Estimated by a model fitted to DFT

When the complex formed by a vanadium interstitial and a substitutional Sb dopant in diamond cubic Si is calculated with ML-estimated DFT-HSE06, the binding energy (positive if they attract) (Sb_Si(+1) + vanadium_i(0) → Sb_Si–vanadium_i(+1)) is 0.15 eV. When the complex formed by Re on the W site and C on the Se site in 2H-WSe2 is calculated with ML-DFT-HSE06, the binding energy (positive if they attract) (C_Se(-1) + Re_W(0) → C_Se–Re_W(-1)) is 0.86 eV.